According to ML-r2SCAN, Al₇B₄BiGa₄N₈P₈ (C2/c, no. 15) has a high-frequency dielectric constant ε∞ (r2SCAN) of 7.61.